Surrogate-model predictions

[ML-predicted HSE06] low quartz (SiO2), nearest-neighbor pair of a fluorine interstitial and selenium in place of one oxygen atom: pair binding energy at total charge 0 = 1.9 eV
[ML-estimated HSE06] diamond (C), Cl_i interstitial next to an extra, interstitial chromium atom (remark: shallow levels aren't counted): ε(+2/+1) referenced to the valence band edge = 1.21 eV
[surrogate HSE06] beta-Ga2O3, nearest-neighbour configuration of an interstitial C atom and Mo at a site normally held by Ga (remark: shallow levels aren't counted): transition level for +3/+2 relative to the VBM = 1.78 eV
[ML-estimated r2SCAN] ZnSe, Hf interstitial [+4], zinc-blende: hopping barrier for long-range diffusion = 1.66 eV
[surrogate HSE06] InGaZnO4 (space group P2/m), Ca_In-Re_In pair, an ordered alloy: stabilization energy of the pair in Ca_In(-1) + Re_In(+1) → Ca_In–Re_In(0) = 0.49 eV
[ML-HSE06] ZrSiO4 (space group I41/amd), Ge(i)(+4), zircon-type: migration barrier = 1.07 eV
[ML-estimated HSE06] HfO2 (space group Pca21), extra, interstitial K atom beside Zr at a Hf site (remark: shallow levels aren't counted): transition level above valence band (0/-1) = 5.74 eV
[surrogate HSE06] α-Al2O3, Ni interstitial immediately neighbouring a single Be interstitial: binding energy of the pair in charge state -2 = 0.88 eV
[ML-estimated HSE06] zinc-blende InP, S_P-Sr_In complex: fixed-charge binding energy for S_P(+1) + Sr_In(-1) → S_P–Sr_In(0) = 0.65 eV
[ML-HSE06] β-Si3N4, single H interstitial and the N-on-Si substitution side by side (remark: shallow levels aren't counted): transition level above valence band (0/-1) = 2.81 eV
[ML-HSE06] wurtzite BeO (space group P63mc), one Te atom in place of a host O atom next to Cd at a site normally held by Be: association energy for Cd_Be(0) + Te_O(+1) → Cd_Be–Te_O(+1) = 1.05 eV
[ML-estimated HSE06] bixbyite In2O3, complex of a single In vacancy and Mn on the In sublattice at nearest-neighbour separation (remark: shallow levels aren't counted): location of ε(+2/+1) above the valence band edge = 0.67 eV
[surrogate r2SCAN] rutile GeO2, Pd_i carrying total charge +2: hopping barrier for long-range diffusion = 0.92 eV
[ML-predicted HSE06] monoclinic ZrO2, Se at an O site beside N at an O site (remark: shallow levels aren't counted): thermodynamic charge transition level (+3/+1) from the valence band = 1.69 eV
[ML-HSE06] silicon, Au-on-Si substitution next to interstitial Be: charge-neutral pair binding energy = 1.34 eV
[ML-estimated HSE06] rock-salt MgO, nearest-neighbour configuration of an interstitial Li atom and a single N interstitial: complex binding energy, Li_i(+1) + N_i(-1) → Li_i–N_i(0) = 0.83 eV
[estimated HSE06] wurtzite AlN, germanium atom occupying an aluminum site paired with lanthanum replacing an aluminum atom: equilibrium binding energy at the conduction band's bottom = 0.45 eV
[ML-r2SCAN] TiSi2, O_Ti–V_Ti pair, C54: rate-limiting migration barrier = 3.97 eV
[estimated HSE06] rutile SnO2, C_i defect and Sb occupying one Sn site on neighbouring sites (remark: shallow levels aren't counted): charge transition level (+3/+1) below the conduction band minimum = 0.68 eV
[ML-predicted HSE06] sphalerite ZnTe, S_Te-W_Zn complex: binding energy of the +1 complex = 0.29 eV
[ML-estimated HSE06] wurtzite GaN (space group P63mc), Cd on the Ga site next to a N_i interstitial: neutral binding energy = 2.36 eV
[surrogate HSE06] bulk 2H-WSe2, Al_W-Si_Se complex (remark: shallow levels aren't counted): transition level above valence band (+1/0) = 0.07 eV
[ML-HSE06] zinc-blende AlAs, diffusing O interstitials, q = 0: migration barrier = 2.22 eV
[ML-HSE06] diamond-cubic Ge, nearest-neighbour pair of As at a site normally held by Ge and the Ru-on-Ge substitution (remark: shallow levels aren't counted): position of the +2/+1 level above the VBM = 0.13 eV